Output of a DFT surrogate for real and hypothetical materials (not simulated directly).

Within ML-r2SCAN+rVV10 with HSE06 band edges, andalusite-type Al₂SiO₅(101) with a CuAu(101) overlayer is found to have an electron barrier height of 3.15 eV.
Within ML-r2SCAN+rVV10, amorphous Ge8Sb87Te5 (remark: a learned potential made the glass) is found to have an E-modulus of 31.6 GPa.
Within ML-r²SCAN, the interface between ScAl and a-ZrO₂ (remark: a learned potential made the glass; this method failed a lab check) is found to have an eWF of 3.66 eV.
BaYMg2In (space group Fm-3m) was studied in ML-r²SCAN, where its bulk modulus B equals 34.5 GPa.
Within ML-r2SCAN+rVV10, thortveitite-type Y₂Si₂O₇(111) with a Mg(0001) overlayer (remark: this method failed a lab check) is found to have a reversible work per unit area to separate the interface into two free surfaces of 0.71 J/m².
Within ML-HSE06, trigonal K₂Mg₂Si₂O₇ (space group P3̄1m, no. 162) is found to have a predicted energy band gap of 7.07 eV.
Within ML-HSE06, the (112̄) monoclinic cesium copper tungsten sulfide Cs₃CuWS₅ surface (space group P2₁/m, no. 11) (from the bulk band edges) is found to have a VBM depth below vacuum of 4.41 eV.
The (001) surface of Ti28Au12Si2Co21 (space group P-1) was studied in ML-r²SCAN, where its r²SCAN ΔE_ads(H) equals -0.29 eV.